Crystal  Space group  Case  Method  Result
Cs6Sr6Te6O19  P3221  at 300 K  ML-r2SCAN  isotopically pure lattice thermal conductivity 0.64 W/(m K)
barium hydride  No. 62  300 K  ML-r2SCAN  isotopically pure lattice thermal conductivity 5.7 W/(m K)
PaBaKO4  No. 107  temperature: 300  ML-r2SCAN  mean lattice thermal conductivity with one isotope of each element at 300 K by the Boltzmann equation in r2SCAN 2.28 W/(m K)
Cu2BaO4  No. 62  -  ML-r2SCAN  mean lattice thermal conductivity with one isotope of each element at 300 K by the Boltzmann equation in r2SCAN 8.9 W/(m K)
SiHf2O6  No. 15  300 K  ML-r2SCAN+U  isotopically pure lattice thermal conductivity 6.3 W/(m K)
Cu3Ga3Te2Se7  No. 1  temperature: 300  ML-r2SCAN+rVV10  mean lattice thermal conductivity with one isotope of each element at 300 K by the Boltzmann equation in r2SCAN 3.5 W/(m K)
Hf3BN5  No. 55  temperature: 300  ML-r2SCAN  mean lattice thermal conductivity with one isotope of each element at 300 K by the Boltzmann equation in r2SCAN 7.3 W/(m K)
SrCeN2  P63/mmc  at 300 K  ML-r2SCAN  isotopically pure lattice thermal conductivity 6.8 W/(m K)
NiCu8Sr7O16  No. 8  300 K  ML-r2SCAN+rVV10  isotopically pure lattice thermal conductivity 3.21 W/(m K)
Mg3Ga8Se5S6  Pm  -  ML-r2SCAN+rVV10  mean lattice thermal conductivity with one isotope of each element at 300 K by the Boltzmann equation in r2SCAN 8.6 W/(m K)
Ag2CaF8  No. 124  300 K  ML-r2SCAN  isotopically pure lattice thermal conductivity 1.45 W/(m K)
Cr2GaRbO8  No. 12  300 K  ML-r2SCAN  isotopically pure lattice thermal conductivity 1.42 W/(m K)
W(ClO3)2  P21  at 300 K  ML-r2SCAN  isotopically pure lattice thermal conductivity 1.17 W/(m K)
CuRhSnS4  P4122  at 300 K  ML-r2SCAN+rVV10  isotopically pure lattice thermal conductivity 7.4 W/(m K)
Cd3Si5AgP5Ru  P-1  at 300 K  ML-r2SCAN  isotopically pure lattice thermal conductivity 1.74 W/(m K)
CdAl2SiP4  I-42m  temperature: 300  ML-r2SCAN+rVV10  mean lattice thermal conductivity with one isotope of each element at 300 K by the Boltzmann equation in r2SCAN 22.3 W/(m K)